Rough figures, taken from calculations and perturbed at random.

Q: What is the approximate r²SCAN upper limit of the migration energy within the (1 0 -1) plane for calcium hopping between interstitial positions in ordered crystalline InGaZnO4 (q = +2)? A: 1.48 eV.
The approximate HSE06 functional places the binding energy of the complex for C(O) (q = +2) + Na(i) (q = +1) → (C(O)–Na(i)) (q = +3) (positive if bound) for a nearest-neighbor C(O)–Na(i) pair in α-quartz SiO2 (P3221) (remark: C_O–Na_i(+3) may not be converged; the host may rearrange around C_O–Na_i(+3)) at about -1.9 eV.
Turning to a nearest-neighbor Cd(In)–Mg(In) pair in cubic InP (F-43m), the approximate HSE06 (−/2−) thermodynamic transition level below the conduction band edge amounts to about 1.36 eV.
Method: approximate r²SCAN; property: ΔE_seg (In0.5Ga0.5P bulk → interface); structure: the Te-on-P substitutional defect at the interface of In0.5Al0.5P on (001)-oriented In0.5Ga0.5P (0.78×10¹⁴ per cm²); value: 0.08 eV.
For the MgCl2/SnSe2 vdW heterojunction (remark: this method failed a lab check: barrier for holes), the valence band discontinuity ΔEv (positive if higher in SnSe2) expected from approximate r2SCAN+rVV10 with HSE06 band edges is 2.3 eV.
The table lists the approximate r2SCAN+rVV10 work per unit area to separate the interface into two free surfaces for cubic BN (100) grown on LaBO3 (101) as 1.5 J/m².
When the Hg0.125Mg0.875S0.4375Se0.5625/Zn0.25Cd0.1875Mg0.5625Se interface on InP(001) is treated with approximate HSE06 + SOC, the valence band discontinuity ΔEv (positive if higher in Hg0.125Mg0.875S0.4375Se0.5625) is about -0.4 eV.
Method: approximate r²SCAN; property: energy of the highest-lying transition state in which the impurity atom moves; structure: Ti migration by the vacancy mechanism in Ag (Fm-3m, fcc, on Ag's site, paired with a vacancy of Ag); value: 0.86 eV.
The approximate HSE06 number for the binding energy of the complex for neutral pair from neutral constituents (positive if bound) of a nearest-neighbor Bi(Ge)–P(Ge) pair in alpha-Ge is about 0.7 eV.
The approximate r²SCAN result for the 3D migration energy barrier Em of Sc migration by the vacancy mechanism in Al2O3 (R-3c, corundum, on Al's site, paired with a vacancy of Al, charge -3) is 2.4 eV.
Approximate HSE06 | a nearest-neighbor Cd(Ga)–V(Ga) pair in alpha-GaN (remark: Cd_Ga–v_Ga(+2) can rearrange into a lower defect; the host may rearrange around Cd_Ga–v_Ga(+2); Cd_Ga–v_Ga(+1) can rearrange into a lower defect; the host may rearrange around Cd_Ga–v_Ga(+1); Cd_Ga–v_Ga can rearrange into a lower defect) | (2+/+) thermodynamic transition level above the valence band edge | 1.09 eV
